Estimates, from a fitted model

For each compound: ML-estimated C12 [GPa]; ML-estimated heat of formation [eV atom⁻¹]; ML-estimated Debye θ [K]; ML-estimated bulk modulus [GPa]; ML-estimated fusion temperature [K]
PbMg0.35Nb0.65O3 is 75, -2.28, 340, 104, 1500
Cs₂AgTbCl₆ (Fm3̄m) is 17.6, -2.19, 170, 26.5, 970
CuAu₂F₈ is 19.4, -1.26, 190, 24.3, 610
MnCl is 21.9, -1.04, 230, 25.6, 930
Cu₀.₉₇₅P₀.₀₂₅ is 122, -0.01, 340, 143, 1300
Ni₀.₀₃Co₀.₉₇ is 160, 0.00, 460, 188, 1700
cubic perovskite CsZnF₃ is 48.3, -2.87, 330, 67, 1000
BaMg₀.₂Nb₀.₈O₃ is 83, -3.22, 430, 133, 2000
Na₃AlN₂ is 31.5, -0.61, 510, 65, 1200
NdB₂ is 53, -0.59, 560, 142, 2200
HoO is 57, -3.12, 360, 149, 2900
YHo is 27.7, -0.08, 200, 41.0, 1600
Sc0.88Nb0.12Fe2 is 79, -0.24, 420, 134, 1600
Pd0.73Pt3.27 (Pm-3m) is 233, 0.00, 240, 267, 1900
Ag₀.₉₉₇₇Au₀.₀₀₂₃ is 93, 0.00, 220, 103, 1200
H₂CrO₄ is 19.3, -1.32, 300, 21.0, 470
Nb₀.₄Mo₀.₆ is 151, -0.12, 390, 227, 2500
Zr2NiF10 is 23.0, -3.55, 380, 38.9, 1200
Na4HgBr6 is 12.1, -1.46, 150, 16.8, 680
Fe₂.₉₂₅Ca₀.₀₈₁Mg₀.₀₆₉Al₁.₈₂₄In₀.₀₇₆Si₃O₁₂ is 112, -2.74, 700, 178, 1700
Ru₀.₇₁Rh₀.₂₉ is 194, 0.01, 520, 295, 2200
Mn6Sb7W3Au15 is 91, -0.04, 160, 105, 1100
Ti₂Y₂Cr₅O₂₂ is 38.3, -2.35, 390, 58, 1200
Er₃Gd₅O₁₂ is 102, -3.83, 380, 138, 2500
Co₀.₀₆Pb₀.₉₄F₂ is 40.8, -2.36, 220, 57, 1000
V₀.₃₃Rh₀.₆₇ (P6₃/mmc) is 176, -0.32, 420, 238, 1800
GeO is 45.5, -1.41, 380, 39.6, 1000
F₂ is 3.57, -0.22, 160, 4.01, 78
Mg₀.₉₅Mn₀.₀₅O₂H₂ is 44.3, -1.89, 570, 41.6, 990
Cs₂RbTa₂BF₁₆ is 11.8, -3.31, 170, 15.6, 620
As₀.₉P₀.₁ is 31.6, 0.00, 250, 37.8, 790
RuFePd is 150, 0.00, 370, 209, 1600